Machine-learning estimates, not calculations

crystal & theory & remark & result \\
\hline
film of RuAl(110) on fluorite-structured CoSi2(111) & surrogate r2SCAN+rVV10 & this method has passed no lab check, and failed one on pairs that react & work of interfacial separation per unit area 3.89 J/m^2 \\
1T-PdTe2(0001) on a cubic Laves phase HfMo2(111) substrate & surrogate r2SCAN+rVV10 & - & interface separation energy 2.9 J/m^2 \\
α2-Ti3Al(10-10) on a tetragonal TiSb2(112) substrate & surrogate r2SCAN+rVV10 & - & interface separation energy 3.26 J/m^2 \\
P63/mmc Ti(10-11) on P42/mnm TiO2(101) & surrogate r2SCAN+rVV10 & this method failed a lab check: work of separation & interface separation energy 3.6 J/m^2 \\